MnCuBaF$_7$ (P2$_1$/c, monoclinic) / ML-r²SCAN+U shifted to the HSE06 gap / RI at 589 nm: 1.6
YbAl3(ScO3)4 (C2/c) / ML-r²SCAN shifted to the HSE06 gap / RI at 589 nm: 1.8